# Predictions of a model fitted to DFT for known or invented materials (not simulated directly)

| compound | symmetry | case | theory | remark | result |
|---|---|---|---|---|---|
| Si–Al–B–O glass (23.6 at.% Si, 6 at.% Al, 5.6 at.% B and 64.7 at.% O) | - | - | ML-r2SCAN+rVV10 | a learned potential made the glass | formation energy -2.92 eV atom⁻¹ |
| Ga in the W matrix (T = 850 K) | - | - | ML-r2SCAN | - | free energy of solute segregation to grain boundaries -0.97 eV |
| Y4C2Sb(010) slab | Cmcm, #63 | - | ML-RPBE | - | H adsorption energy (RPBE) -0.91 eV |
| antiperovskite Na3HTe | - | temperature: 300 | ML-r2SCAN | - | κL (avg., isotopically pure, 300 K, r2SCAN-BTE) 1.59 W/m·K |